At the ML-r²SCAN+rVV10 level, rhombohedral Ba3V2O8 (01-12) on monoclinic Co2Al9 (001) (remark: this method failed a lab check) shows a W_sep of 1.3 J/m^2.
According to ML-r²SCAN+rVV10, P21/m PbTi3O7(001) on F-43m BP(110), fit 3 (remark: this method failed a lab check) has a W_sep of 1.2 J/m^2.
At the ML-r²SCAN+rVV10 level, Fddd RuAl2(001) on Pm-3m TmAu(100) (remark: this method failed a lab check) shows a W_sep of 3.1 J/m^2.
According to ML-r²SCAN+rVV10, P-4m2 AlGaAs2(001) [zincblende (100)] on Fm-3m GdSb(100) (remark: this method failed a lab check) has a W_sep of 0.9 J/m^2.
At the ML-r²SCAN+rVV10 level, cubic KCl (110) on cubic CaO (100) (remark: this method failed a lab check) shows a W_sep of 0.3 J/m^2.
At the ML-r²SCAN+rVV10 level, tetragonal Bi2O2Se (103) on rhombohedral Bi2GeTe4 (0001) (remark: this method failed a lab check) shows a W_sep of 0.4 J/m^2.
At the ML-r²SCAN+rVV10 level, orthorhombic AuSn4 (010) on cubic TbHg (111) (remark: this method failed a lab check) shows a W_sep of 2.3 J/m^2.
At the ML-r²SCAN+rVV10 level, cubic BeS (110) on cubic PtAs2 (110) (remark: this method failed a lab check) shows a W_sep of 0.5 J/m^2.
At the ML-r²SCAN+rVV10 level, Pm-3m LaPd3(110) on P21/m TaSe3(001) (remark: this method failed a lab check) shows a W_sep of 1.7 J/m^2.
According to ML-r²SCAN+rVV10, R-3m PtCoO2(01-12) on P21/c As2Se3(010) (remark: this method failed a lab check) has a W_sep of 0.7 J/m^2.
At the ML-r²SCAN+rVV10 level, P63/mmc La(0001) on Fm-3m Mg2Ge(110) (remark: this method failed a lab check) shows a W_sep of 1.7 J/m^2.
According to ML-r²SCAN+rVV10, cubic BaS (100) on rhombohedral HgIn (01-12) (remark: this method failed a lab check) has a W_sep of 0.6 J/m^2.
At the ML-r²SCAN+rVV10 level, rhombohedral Bi2Se3 (0001) on trigonal HfS2 (0001) (remark: this method failed a lab check) shows a W_sep of 0.2 J/m^2.
At the ML-r²SCAN+rVV10 level, tetragonal TiAlN2 (001) [rock salt (100)] on trigonal BeF2 (10-11) (remark: this method failed a lab check) shows a W_sep of 1.3 J/m^2.
At the ML-r²SCAN+rVV10 level, cubic Co2FeAl (100) on rhombohedral Ba3As2O8 (01-12), coincidence cell 2 (remark: this method failed a lab check) shows a W_sep of 0.9 J/m^2.
At the ML-r²SCAN+rVV10 level, cubic ZnAl2O4 (100) on monoclinic MgWO4 (010) (remark: this method failed a lab check) shows a W_sep of 1.5 J/m^2.